Properties predicted by machine learning (not first-principles results).

Ba$_{2}$ZnSe$_{3}$O$_{12}$ [Pbcn] by ML-r2SCAN+rVV10 → compression modulus 56 GPa
Sr$_{3}$YAl$_{3}$Zn$_{12}$Ga [P4/mmm] by ML-r2SCAN → compression modulus 61 GPa
La$_{6}$AsSe$_{2}$S$_{3}$ [C2/m] by ML-r2SCAN+rVV10 → compression modulus 80 GPa
BaCa$_{2}$ThZnN$_{4}$ [P1] by ML-r2SCAN → compression modulus 87 GPa
Li$_{2}$Mg$_{3}$BeIn$_{2}$Te$_{8}$ [P$\bar{1}$] by ML-r2SCAN+rVV10 → compression modulus 32.9 GPa
Zr3TiZn8 [R3m] by ML-r2SCAN → compression modulus 114 GPa
H$_{8}$SOF$_{4}$ [P2$_{1}$/c] by ML-r2SCAN+rVV10 → compression modulus 13.3 GPa
BH$_{13}$C$_{12}$N$_{4}$O [P1] by ML-r2SCAN+rVV10 → compression modulus 12.4 GPa
La$_{6}$AgRh$_{3}$Se$_{14}$ [P3] by ML-r2SCAN → compression modulus 68 GPa
Sr2Zr8Fe2Ni21Pt12 [P4/mmm] by ML-r2SCAN → compression modulus 170 GPa
LiLaO2 [C2/c] by ML-r2SCAN → compression modulus 96 GPa
Cu2P3 [C2/m] by ML-r2SCAN → compression modulus 102 GPa
YbAuGa [P-62m] by ML-r2SCAN → compression modulus 82 GPa
CaGe$_{2}$S$_{5}$ [Cmce] by ML-r2SCAN+rVV10 → compression modulus 31.8 GPa
LiAlB$_{4}$C$_{4}$ [C2/m] by ML-r2SCAN → compression modulus 143 GPa
V2B2Ge [R-3m] by ML-r2SCAN → compression modulus 211 GPa